Estimated by a model fitted to DFT

ML-estimated r2SCAN+rVV10 run on C2/c Y2GeO5(10-1) on C2/c Y2SiO5(10-1) finished: work of separation = 2.17 J/m²
ML-estimated r2SCAN+rVV10 run on P4/mmm CuAu(001) on Pm-3m NbO(100) finished: work of separation = 3.82 J/m²
ML-estimated r2SCAN+rVV10 run on LaCu2(0001) (P6/mmm)/SiC(100) (F-43m) junction (remark: this method failed a lab check: work of separation) finished: work of separation = 4.21 J/m²
ML-estimated r2SCAN+rVV10 run on Sr2Ta2O7(010) (Cmcm)/BaSnO3(100) (Pm-3m) junction finished: work of separation = 1.23 J/m²
ML-estimated r2SCAN+rVV10 run on LiPd(10-10) (P-6m2)/K2SiF6(110) (Fm-3m) junction (remark: this method failed a lab check: work of separation) finished: work of separation = 0.51 J/m²
ML-estimated r2SCAN+rVV10 run on Zr(0001) deposited on Sr-terminated SrZrO3(101) (remark: this method failed a lab check: a work of adhesion's change between two substrates) finished: work of separation = 1.53 J/m²
ML-estimated r2SCAN+rVV10 run on SrTa2O6(100) (Pnma)/Ca3WO6(10-1) (P21/c) junction finished: work of separation = 2.09 J/m²
ML-estimated r2SCAN+rVV10 run on Ta6S(100) (C2/c)/SrMg(111) (Pm-3m) junction finished: work of separation = 1.9 J/m²